About these data: all values are estimated by a machine-learned model of the named method and are neither calculated nor measured. Some random noise has been added.

System: a complex of W incorporated on the Si sublattice and an interstitial Ni atom (W_Si–Ni_i) in zinc-blende SiGe (an ordered alloy); functional: ML-estimated HSE06; binding energy E_b (neutral defects, isolated defects minus complex): 1.51 eV.
Q: What is the ML-estimated HSE06 pair binding energy for neutral pair from neutral constituents (isolated defects minus complex) for a pair made of a Si substitutional on O and H at an interstitial site in tetragonal TiSrO3 (#140)? A: 2.24 eV.
The ML-estimated HSE06 functional places the interstitial-to-cluster binding energy for the defect in diamond-cubic Ge (Fd-3m) made by adding the C_i defect to a vacant site bordered by four Zn in substitutional positions (remark: all defects neutral) at 3.0 eV.
ML-estimated HSE06 puts the binding energy (positive if they attract) (between neutral defects) for N on Ge's site next to interstitial Co in zinc-blende SiGe (F-43m, an ordered alloy) at about 2.1 eV.
Q: What is the ML-estimated HSE06 binding energy of the complex (positive means attraction) for neutral pair from neutral constituents for a tantalum interstitial neighboring a molybdenum interstitial in germanium (Ge)? A: 1.07 eV.
For a system consisting of Sc on Si's site next to interstitial F in diamond cubic Si (Fd-3m), the ML-estimated HSE06 binding energy (positive if they attract) (between neutral defects) is 1.96 eV.
Estimated binding energy (positive if they attract) (between neutral defects) for a complex of an oxygen monovacancy and aluminum in an interstitial position (V_{O}–Alᵢ) in C-type scandium oxide (ML-estimated HSE06): 1.50 eV.
Property: incremental interstitial binding energy; system: the Mo_i defect added to a single Be4V defect in diamond cubic elemental silicon (Fd-3m, #227) (remark: all defects neutral); ML-estimated HSE06 value: 2.23 eV.
Modelling the silver(111)/tantalum nitride (10-11) (ε-TaN type) interface after the addition of Ti at 11.4 atoms per nm² (remark: this method has passed no lab check, and failed one on pairs that react) with ML-estimated r2SCAN+rVV10, one finds that the relaxed work of separation (cost per unit area of detaching the film, with the impurity on the more favourable face) is 3.2 J m-2.
The predicted binding energy Eb (energy cost of separating the pair) for neutral pair from neutral constituents for the Ru-Co pair (Ru_i–Co_i) in α-SnO (P4/nmm), using ML-estimated HSE06, is 0.6 eV.
This section concerns a complex of lanthanum on a lattice site and phosphorus on a lattice site in Ge (germanium), whose complex binding energy (positive if bound) for neutral defects in ML-estimated HSE06 is 2.15 eV.
In ML-estimated r2SCAN+rVV10, the film-substrate work of separation (including relaxation, with the impurity remaining on the surface where it is more stable) associated with rhombohedral perovskite-type lanthanum aluminate (10-14) covered first with H at a dose of 7.4e14 cm^-2 and then with ruthenium(0001) (remark: this method failed a lab check: a work of adhesion's change between two substrates) is 1.12 J m-2.
Our ML-estimated r2SCAN+rVV10 estimate of the relaxed adhesion energy (work per area to split the interface, minimized over which surface keeps the impurity) for the nickel monoaluminide (110)/tantalum nitride (11-20) (ε-TaN type) interface with 13.4 Cl atoms per square nanometre (remark: this method has passed no lab check, and failed one on pairs that react) is about 1.63 J m-2.
The binding energy Eb (energy released on pairing) for neutral pair from neutral constituents that ML-estimated HSE06 assigns to a Pd–Ru defect pair (Pd_{B}–Ruᵢ) in cubic BAs (F4̄3m) is 1.81 eV.
Q: What is the ML-estimated r2SCAN work of separation (relaxed, with the impurity staying on whichever surface gives the lower energy) for the potassium(110)/calcium hexaboride-type lanthanum hexaboride (111) stack with B at a dose of 1.3e15 cm^-2 between the layers (remark: not checked against measurements)? A: 1.6 J m-2.
For the film-substrate work of separation (including relaxation, with the impurity remaining on the surface where it is more stable) of rhodium(111) on δ-MoN-type molybdenum mononitride (10-11) with C at 2.3 atoms per nm² trapped beneath the film (remark: this method has passed no lab check, and failed one on pairs that react), ML-estimated r2SCAN+rVV10 yields 3.7 J m-2.
System: the Ru_i defect at the plane of contact between zirconium disilicide and silicon(110) (remark: an idealized interface); functional: ML-estimated r2SCAN; segregation energy (best interface site versus semiconductor bulk, negative values favour pile-up): about -1.97 eV.
